Output of a DFT surrogate (not simulated directly)

ML-r2SCAN+rVV10 with HSE06 band edges run on Cmcm ZrSi2(001) on F-43m BP(110) (remark: this method failed a lab check) finished: n-SBH = 1.2 eV
ML-DFT-r2SCAN run on Ti2LiS (space group I41/amd), (101) surface finished: WF = 3.2 eV
ML-r2SCAN+rVV10 run on CoAl(110)/HfN(110) (remark: this method failed a lab check) finished: work of separation W_sep = 3.4 J/m2
ML-r2SCAN+rVV10 run on ZnSnSbP (space group Cc) finished: valence-band hole effective mass = 0.24 mₑ
ML-r2SCAN with HSE06 band edges run on TiNiGe (space group F4̄3m), interstitial Ge (remark: further charges may be stable) finished: (+1/0) donor level above the valence band = 0.7 eV
ML-DFT-r2SCAN run on NiSb/SiGe(110) interface finished: interface energy = 0.7 J/m2
ML-DFT-r2SCAN run on a-Al₀.₆₄Si₀.₂₅B₀.₁₁O₀.₃₅N₀.₈₅ (remark: a learned potential made the glass) finished: static k value = 9
ML-r2SCAN+rVV10 run on K(110) on V-ended V3Si(111) (A15 structure) (remark: this method failed a lab check) finished: work of separation W_sep = 1.1 J/m2
ML-DFT-r2SCAN run on Co3Po5Ge2 (space group C2221) finished: incompressibility = 61 GPa
ML-DFT-r2SCAN run on LaRu₂CP (space group Cmcm), (130) slab finished: WF = 3.5 eV
ML-DFT-r2SCAN run on Ba6Ca9Al2Si23 (space group P1), (101) surface finished: WF = 3.2 eV
ML-r2SCAN+rVV10 run on Rb6Sn2Zn3Br4 (space group P-3m1) finished: incompressibility = 18 GPa
ML-r2SCAN with HSE06 band edges run on Sr₃MgTa₂O₉ (space group C2/c), Ta-site Tc, in the growth that favours it most (remark: further charges may be stable) finished: defect formation energy with E_F halfway between the VBM and CBM = 0.1 eV
ML-DFT-PBEsol run on Mg₂InN (space group P3̄m1) finished: incompressibility = 62 GPa
ML-r2SCAN with HSE06's shift run on a-Se₄₃Si₄₀Ag₁₇ (remark: a learned potential made the glass; this method failed a lab check) finished: predicted Tauc gap = 1.2 eV
ML-DFT-r2SCAN run on Ni(Ge) alloy at 700 K finished: free energy of solute segregation to grain boundaries = -0.4 eV
ML-DFT-r2SCAN run on Ca4In2O (space group I41/amd), Ca and In on each other's sites, charge: 0 finished: formation energy of a close antisite pair = 3.2 eV
ML-DFT-r2SCAN run on Cd₃BeS₄ (space group C2/c) finished: ε_∞ (r2SCAN) = 5.5
ML-DFT-r2SCAN run on Ti(Cu) alloy at 800 K finished: free energy of solute segregation to grain boundaries = -0.4 eV
ML-DFT-r2SCAN run on Zr (space group P6₃/mmc), dilute Pd dopant finished: solution enthalpy referenced to the pure solute element = -0.5 eV
ML-r2SCAN with HSE06 band edges run on Al₂SbP (space group P4̄m2), Sb vacancy (remark: further charges may be stable) finished: (0/-1) acceptor level above the valence band = 0.8 eV
ML-DFT-HSE06 run on Ba₂Ni[B(OH)₄]₂(OH)₄ (space group P1̄) finished: optical permittivity ε_opt = 2.6
ML-r2SCAN+rVV10 run on monolayer PtS₂ in contact with TaN(100) finished: rigid work of separation = 2.9 J/m2
ML-r2SCAN+rVV10 with HSE06 band edges run on V₃Sn(100)/PdP₂O₆(210) (remark: this method failed a lab check) finished: n-SBH = 2.3 eV